Surrogate-model predictions

formula, system, theory, result
monoclinic zirconia, K–In defect pair (K_Zr–In_Zr), ML-estimated HSE06, "binding energy (In_Zr¹⁻ + K_Zr¹⁻ -> (In_Zr–K_Zr)²⁻, energy released on pairing) 0.57 eV"
gallium arsenide, Ti–Cl defect pair (Ti_Ga–Cl_As), ML-estimated HSE06, "binding energy (Cl_As²⁺ + Ti_Ga⁰ -> (Cl_As–Ti_Ga)²⁺, energy released on pairing) 0.39 eV"